# ML estimates

Cd2Ni3O8 (P4/mmm) by ML-r2SCAN+U → ferromagnetic stabilization energy relative to the lowest competing magnetic order -2 meV per magnetic atom
tetragonal lithium niobate (P4/mbm, tetragonal) by ML-r²SCAN → effective mass of conduction electrons within the a–b plane 0.71 mₑ
monoclinic Mg2BiSbBr5Cl5 (P21/c, monoclinic) by ML-r²SCAN → frequency of the uppermost LO branch as q → 0 347 cm⁻¹
monoclinic Zr2TaSe6 (C2/m, monoclinic) by ML-r2SCAN+rVV10 → average acoustic velocity 2.01 km s⁻¹
TcCo2Ga4 (P4/mmm) by ML-r²SCAN → ħω_p (intraband, unscreened) 4.01 eV
monoclinic KGeICl2 (P21/m, monoclinic) by ML-r2SCAN+rVV10 shifted to the HSE06 gap → predicted absorption onset relative to the band gap 0.080 eV
orthorhombic Ca4SnO5 (Pmm2, orthorhombic) by ML-r²SCAN → magnetic moment per atom 0.000 μB per atom
trigonal magnesium iodide (P-3m1, trigonal) by ML-r2SCAN+rVV10 → predicted SOC-corrected minimum direct gap 4.02 eV